Task: estimate the ML-r²SCAN result for AgHgF3 [R3c].
Answer: electron band mass 0.39 m₀